Within ML-r2SCAN+rVV10, La2Tl2Zn2Sb4TeS2 (P1) is found to have an enthalpy of formation of -0.87 eV/atom. Within ML-r2SCAN+rVV10 with HSE06 band edges, the TaSe$_2$/1L α-In$_2$Se$_3$ (tetrahedral In down) contact (remark: this method failed a lab check) is found to have a Φ$_{Bn}$ of 1.29 eV. Nb$_2$V$_4$Ta$_3$N$_3$ (No. 15) was studied in ML-r²SCAN, where its Drude plasma frequency equals 2.99 eV. the amorphous SiO$_2$/HfO$_2$ interface with 10.9×10¹⁴ cations per cm² (50% Be, 50% Po) added as an oxide layer was studied in ML-r²SCAN (remark: a learned potential made the glass; this method failed a lab check; the HfO2 is largely crystalline), where its ΔVt equals -0.630 V. melt-quenched amorphous As$_{19}$Ga$_{26}$Se$_{55}$ was studied in ML-r2SCAN+rVV10 (remark: a learned potential made the glass), where its per-atom formation energy equals -0.38 eV/atom. Aluminum on the zinc site in ZnIn$_2$SnP$_4$ (No. 121) was studied in ML-HSE (remark: further charges may be stable), where its (+1/0) defect level above the top of the valence band equals 1.46 eV. the Td-WTe$_2$/1L PbI$_2$ contact was studied in ML-r2SCAN+rVV10, where its energy per unit area to separate the interface into unrelaxed slabs equals 0.19 J m-2. amorphous In39Ge32Ag29 oxide was studied in ML-r2SCAN+rVV10 (remark: a learned potential made the glass), where its Young's modulus E equals 80 GPa. PtSeS (No. 19) was studied in ML-r2SCAN+rVV10, where its r2SCAN-BTE orientationally averaged lattice thermal conductivity at 300 K in the isotopically pure limit equals 36 W/(m·K). Within ML-r²SCAN, the (110) surface of Bi13Sb2 (C2/m) is found to have an E$_{vac}$ − E$_F$ of 4.13 eV. Within an ML model of a dielectric-dependent hybrid+SOC, BaSnO3/NaSbO3 on BiAl0.75Sc0.25O3(001) (remark: this method failed a lab check) is found to have a conduction-band offset (second layer minus the first layer) of -0.54 eV. Within ML-r²SCAN, melt-quenched amorphous As$_{62}$Sb$_{16}$Se$_{22}$ (remark: a learned potential made the glass) is found to have a dielectric constant κ (static) of 20.6. a-B$_{26}$Fe$_{58}$Zr$_{16}$ was studied in ML-r²SCAN (remark: a learned potential made the glass; the modulus is about 15% above a fully relaxed glass's), where its Young's modulus E equals 160 GPa. a film of AlSc on a-HfSiO$_4$, interfacial oxygen 7 nm⁻² was studied in ML-r²SCAN (remark: a learned potential made the glass; this method failed a lab check), where its EWF equals 3.70 eV. Within an ML model of a learned potential, melt-quenched amorphous Ga$_6$Ge$_{32}$S$_{40}$Si$_9$Te$_{13}$ is found to have a mass density of 3.62 g/cm³. Within ML-r2SCAN+U, MnTi(BO$_3$)$_2$ (No. 148) is found to have a predicted band-gap energy of 2.26 eV. Within ML-r2SCAN+U, Sr$_3$VGeSbO$_9$ (No. 107) is found to have a compression modulus of 151 GPa. the Fm$\bar{3}$m SrF$_2$(111)/P6$_3$/m Sr$_3$GaN$_3$(0001) interface was studied in ML-r2SCAN+rVV10 with HSE06 band edges, where its valence-band offset (film minus the substrate) equals -5.41 eV. Within ML-HSE, Mn$_2$SnSiO$_6$ (No. 65) is found to have a clamped-ion dielectric permittivity ε(∞) of 3.74. melt-quenched amorphous Ge$_{14}$Si$_{37}$Te$_{49}$ was studied in ML-r2SCAN+rVV10 (remark: a learned potential made the glass), where its mass density equals 4.41 g/cm³. C$_{10}$H$_9$Br$_2$NO$_3$ (No. 2) was studied in ML-r2SCAN+rVV10, where its m$_h$ equals 7.3 m_0. Y$_2$O$_2$(O$_2$) (No. 12) was studied in ML-HSE06, on the structure from r2SCAN, where its clamped-ion dielectric permittivity ε(∞) equals 3.63. Fluorine on the oxygen site in CsAgO (No. 139) was studied in ML-HSE (remark: further charges may be stable), where its (+1/0) defect level above the top of the valence band equals 1.85 eV. Within ML-r²SCAN, Ta$_4$VGe$_3$ (No. 140) is found to have a compression modulus of 205 GPa.